These calculated values have been blurred a little, so none is exact

compound  space group  system  functional  remark  result
θ-Al2O3  C2/m  Hf substituting for Al neighboring a H interstitial defect  approximate HSE06  -  binding energy of the complex (positive = bound) for (Hf_Al–H_i)′ formed from Hf_Al^× + H_i′ 0.48 eV
4H-SiC  P63mc  Cl on C's site next to a vacancy of Si  approximate HSE06  v_Si can rearrange into a lower defect  binding energy of the complex (positive = bound) for Fermi energy at mid-gap 5.15 eV
monoclinic HfO2  -  Ba substituting for Hf neighboring a Cu interstitial defect  approximate HSE06  the host may rearrange around Ba_Hf(0)  binding energy of the complex (positive = bound) for neutral pair from neutral constituents 5.23 eV
ordered Hf0.5Zr0.5O2  Pc  Al substituting for Zr neighboring Ta substituting for Hf, ordered alloy  approximate HSE06  -  binding energy of the complex (positive = bound) for (Al_Zr–Ta_Hf)′ formed from Al_Zr′ + Ta_Hf^× 0.13 eV
α-GaN  -  Sc substituting for Ga neighboring the N vacancy  approximate HSE06  -  ε(3+/2+) − E_v 0.23 eV